Surrogate-model predictions

We ran ML-predicted r2SCAN+rVV10 on a CaI<sub>2</sub> (0001) (P-3m1)/CaWO<sub>4</sub> (112) (I4<sub>1</sub>/a) stack and found that its ideal work of separation (W<sub>sep</sub>) is 0.24 J m⁻².
When a Ti<sub>5</sub>Se<sub>4</sub> (110) (I4/m)/Ca (111) (Fm-3m) stack is calculated with ML-predicted r2SCAN+rVV10, the ideal work of separation (W<sub>sep</sub>) is 1.22 J m⁻².
When Al<sub>3</sub>Sc (111) on a scheelite-type BaWO<sub>4</sub> (101) substrate is calculated with ML-predicted r2SCAN+rVV10 (remark: this method failed a lab check: a work of adhesion's change between two substrates), the separation work is 0.62 J m⁻².
When a NaLuS<sub>2</sub> (10-14) (R-3m)/PbTiO<sub>3</sub> (100) (Pm-3m) stack is calculated with ML-predicted r2SCAN+rVV10, the ideal work of separation (W<sub>sep</sub>) is 1.65 J m⁻².